# Machine-learning estimates for real and hypothetical materials

Compound & Space group & System & Method & Energy to exchange two nearby atoms [eV] \\
\hline
Cs$_4$ICl$_3$ & Cmmm, No. 65 & one chlorine and one iodine atom with their lattice sites swapped, charge: 0 & ML-r2SCAN+rVV10 & -0.2 \\
La$_3$AgGeS$_7$ & P6$_3$, No. 173 & one germanium and one silver atom with their lattice sites swapped, charge: 0 & ML-DFT (r2SCAN) & 1.7 \\
SbAsSe$_2$O$_3$ & P6$_3$mc, No. 186 & one arsenic and one antimony atom with their lattice sites swapped, charge: 0 & ML-DFT (r2SCAN) & 0.5 \\
CoNiRh4S8 & F-43m & Co and Ni on each other's sites, charge: 0 & ML-DFT (r2SCAN) & 0.1 \\
MoB$_2$ (molybdenum diboride) & I4/mmm, No. 139 & one molybdenum and one boron atom with their lattice sites swapped, charge: 0 & ML-DFT (r2SCAN) & 6.9 \\
Er$_2$Hf$_3$Cu$_9$Rh$_4$ & P6$_3$/mmc, No. 194 & one rhodium and one copper atom with their lattice sites swapped, charge: 0 & ML-DFT (r2SCAN) & 0.3 \\
C$_{30}$H$_{28}$O$_4$S$_4$ & P-1, No. 2 & one carbon and one sulfur atom with their lattice sites swapped, charge: 0 & ML-DFT (r2SCAN) & 1.4 \\
carlfriesite (CaTe$_3$O$_8$) & - & one calcium and one tellurium atom with their lattice sites swapped, charge: 0 & ML-DFT (r2SCAN) & 1.6 \\
BaCu$_2$SiTe$_4$ & P3$_1$21, No. 152 & one copper and one tellurium atom with their lattice sites swapped, charge: 0 & ML-r2SCAN+rVV10 & 3.1 \\
SnGeS$_3$ & C2/m, No. 12 & one tin and one germanium atom with their lattice sites swapped, charge: 0 & ML-DFT (r2SCAN) & 1.4 \\
Mg$_3$Ga$_9$Ge$_4$ & Pm-3n, No. 223 & one gallium and one germanium atom with their lattice sites swapped, charge: 0 & ML-DFT (r2SCAN) & 0.1 \\
ErNiGa & Pnma & Ga and Ni on each other's sites, charge: 0 & ML-DFT (r2SCAN) & 1.0 \\
YSc$_2$Mn$_9$B$_8$ & P422, No. 89 & one manganese and one boron atom with their lattice sites swapped, charge: 0 & ML-DFT (r2SCAN) & 2.2 \\
YHfP$_2$ & R-3m, No. 166 & one yttrium and one hafnium atom with their lattice sites swapped, charge: 0 & ML-DFT (r2SCAN) & 0.1 \\
Ca$_6$Au$_5$Sn & Cmmm, No. 65 & one gold and one tin atom with their lattice sites swapped, charge: 0 & ML-DFT (r2SCAN) & -0.1 \\
La$_4$CaMn$_2$O$_6$S$_2$ & P-4m2, No. 115 & one calcium and one lanthanum atom with their lattice sites swapped, charge: 0 & ML-DFT (r2SCAN) & 0.0 \\